Sr2GeSe4 [Ama2], Li on Sr's site by ML-DD-RSH-CAM (remark: further charges may be stable) → (0/−) thermodynamic transition level above the valence band edge 0.70 eV
amorphous ZrO2-doped TiO2 (21 mol% ZrO2) by ML-r2SCAN meta-GGA (remark: a learned potential made the glass) → εs 30.2
Sc2Si2O7 (scandium disilicate) [No. 96] by ML-r2SCAN meta-GGA → estimated band gap 5.16 eV
YNi6Si6 [P-4b2] by ML-r2SCAN meta-GGA → estimated band gap 0.00 eV
La2Cr2O [P4/mmm], (100) surface by ML-r2SCAN+rVV10 → specific surface energy 1.22 J/m²
Co2Pa3Ti [No. 42] by ML-r2SCAN meta-GGA → plasma energy ħω_p 3.06 eV
Ni3Mg9Th4Gd2 [No. 82] by ML-r2SCAN meta-GGA → plasma energy ħω_p 1.89 eV
Al5Ir5Os5Ti2ScHf2 [No. 35] by ML-r2SCAN meta-GGA → incompressibility 246 GPa